Surrogate-model predictions:

When a Hf5Si3 contact to Si (001), with P segregation is calculated with ML-r2SCAN with HSE06 band edges (remark: this method failed a lab check), the ΦBn is 0.29 eV.

We ran ML-r2SCAN with HSE06 band edges on a BaSi contact to AlGaSb2 (001) (remark: this method failed a lab check) and found that its ΦBn is 0.27 eV.